{"compound": "film of Ga(010) on LaPO4(010)", "method": "ML-r2SCAN+rVV10", "remark": "this method failed a lab check", "contact angle [degrees]": 130}
{"compound": "film of Cd(0001) on SrF2(111)", "method": "ML-r2SCAN+rVV10", "remark": "this method failed a lab check", "contact angle [degrees]": 105}
{"compound": "film of Au(111) on NbC(001)", "method": "ML-r2SCAN+rVV10", "remark": "this method failed a lab check", "contact angle [degrees]": 63}
{"compound": "film of Cd(0001) on Ti-terminated Ti3SiC2(0001)", "method": "ML-r2SCAN+rVV10", "remark": "this method failed a lab check", "contact angle [degrees]": 0}
{"compound": "film of Rh(001) on rock salt-structured TaN(001)", "method": "ML-r2SCAN+rVV10", "remark": "this method failed a lab check", "contact angle [degrees]": 61}
{"compound": "film of CuAu(101) on MgO(110)", "method": "ML-r2SCAN+rVV10", "remark": "this method failed a lab check", "contact angle [degrees]": 85}
{"compound": "film of Cu3Au(111) on quartz-structured SiO2(0001)", "method": "ML-r2SCAN+rVV10", "remark": "this method failed a lab check", "contact angle [degrees]": 144}
{"compound": "CoAl(110) on YTaO4(010) (M′-fergusonite structure)", "method": "ML-r2SCAN+rVV10", "remark": "this method failed a lab check", "contact angle [degrees]": 136}
{"compound": "film of Ta(110) on CaWO4(001)", "method": "ML-r2SCAN+rVV10", "remark": "this method failed a lab check", "contact angle [degrees]": 109}
{"compound": "film of Ti(0001) on LaGaO3(010)", "method": "ML-r2SCAN+rVV10", "remark": "this method failed a lab check", "contact angle [degrees]": 45}
{"compound": "film of Rh(001) on Mo2N(100)", "method": "ML-r2SCAN+rVV10", "remark": "this method failed a lab check", "contact angle [degrees]": 62}
{"compound": "film of NiAl(110) on AlF3(01−12)", "method": "ML-r2SCAN+rVV10", "remark": "this method failed a lab check", "contact angle [degrees]": 143}